Estimates for ideal, clean interfaces

Within ML-r²SCAN+rVV10, an YP (100) [Fm3̄m]/ZnSnP₂ (100) [I4̄2d] stack (remark: this method failed a lab check: work of separation) is found to have a work of interfacial separation of 0.7 J/m².
Within ML-r²SCAN+rVV10, an Y₃Ge₄ (001) [Cmcm]/CaMoO₄ (001) [I4₁/a] stack (remark: this method failed a lab check: work of separation) is found to have a work of interfacial separation of 1.15 J/m².
Within ML-r²SCAN+rVV10, Cmcm Nb2B3(010) on Fd-3m Si(110) (remark: this method failed a lab check: work of separation) is found to have a work of interfacial separation of 3.78 J/m².
Within ML-r²SCAN+rVV10, a CaF₂ (110) [Fm3̄m]/Na₃OCl (110) [Pm3̄m] stack is found to have a work of interfacial separation of 0.77 J/m².
an Ag (111) [Fm3̄m]/Ta₅Si₃ (211) [I4/mcm] stack was studied in ML-r²SCAN+rVV10, where its work of interfacial separation equals 2.39 J/m².
Within ML-r²SCAN+rVV10, a TiSi₂ (010) [Cmcm]/ZrSe₃ (001) [P2₁/m] stack (remark: this method failed a lab check: work of separation) is found to have a work of interfacial separation of 1.6 J/m².
Within ML-r²SCAN+rVV10, a MgBr₂ (0001) [P3̄m1]/RuSi (100) [P2₁3] stack is found to have a work of interfacial separation of 0.42 J/m².
Within ML-r²SCAN+rVV10, a MoSe₂ (0001) [P6₃/mmc]/RbBr (100) [Fm3̄m] stack is found to have a work of interfacial separation of 0.24 J/m².
Within ML-r²SCAN+rVV10, a ZnSe (110) [F4̄3m]/CuScO₂ (101̄0) [P6₃/mmc] stack is found to have a work of interfacial separation of 0.38 J/m².
a HoHg (111) [Pm3̄m]/CdSe (100) [F4̄3m] stack was studied in ML-r²SCAN+rVV10 (remark: this method failed a lab check: work of separation), where its work of interfacial separation equals 2.31 J/m².
Within ML-r²SCAN+rVV10, an InTe (111) [Fm3̄m]/NbC (100) [Fm3̄m] stack is found to have a work of interfacial separation of 0.92 J/m².
Within ML-r²SCAN+rVV10, Fm-3m NbC(100) on Fm-3m HgPo(100) is found to have a work of interfacial separation of 1.29 J/m².